Estimated by a model fitted to DFT

{"formula": "SiC", "sg": "P63mc", "case": "Cd migration by the vacancy mechanism, 4H, on Si's site, paired with a vacancy of Si, charge 0", "xc": "ML-r²SCAN", "migration barrier [eV]": 4.96}